Surrogate-model predictions

- ZnSe [F-43m], vacancy-mediated Ni diffusion, zinc-blende, on Zn's site, paired with a vacancy of Zn, charge -2: ML-predicted r2SCAN diffusion barrier 1.38 eV